Estimated by a model fitted to DFT

We ran ML-HSE06 on Ti occupying one Hf site next to a single Li atom replacing Hf in monoclinic HfO2 and found that its binding energy (positive if they attract) (Li_Hf(-3) + Ti_Hf(-1) → Li_Hf–Ti_Hf(-4)) is -0.47 eV.